Estimates from a network trained on simulations for known or invented materials (not simulated directly)

ML-DFT-r2SCAN run on Pt with P in solid solution (600 K) finished: intergranular segregation free energy = -1.43 eV
ML-DFT-r2SCAN run on Cu with Cd in solid solution (900 K) finished: intergranular segregation free energy = -0.49 eV